Machine-learning estimates for materials that may not exist:

formula; symmetry; system; functional; remark; result
Ag5Cl4F; I4/mmm; -; ML-r²SCAN+rVV10; -; effective mass (holes) 1.10 m0
interface of In0.125Al0.875As0.9375P0.0625 with Sn1−xGex (x = 0.46875), pseudomorphic on Si0.125Ge0.875(110); -; -; ML-HSE06 + spin-orbit coupling; this method failed a lab check; valence band lineup (In0.125Al0.875As0.9375P0.0625 measured from Sn0.53125Ge0.46875) -1.53 eV
HfScInGe2; Cmcm, orthorhombic; -; ML-DFT (r2SCAN); -; shear modulus of elasticity 44.4 GPa
Ta7TiMnV; Immm; -; ML-DFT (r2SCAN); -; shear modulus of elasticity 68 GPa
Pb3MgO4; C2/m; (31-1) surface; ML-DFT (r2SCAN); -; IP 4.66 eV
Pt2ZnIn; I4/mmm, tetragonal; (112) face; ML-DFT (r2SCAN); -; surface energy γ 1.10 J m⁻²
CuF2; Pa-3, cubic; (100) face; ML-DFT (r2SCAN); -; surface energy γ 0.52 J m⁻²
amorphous indium aluminum tin gallium oxide (In0.37Al0.29Sn0.28Ga0.06O1.64); -; -; ML-r²SCAN with HSE06's shift; "a learned potential made the glass; this method failed a lab check"; predicted Tauc gap 2.71 eV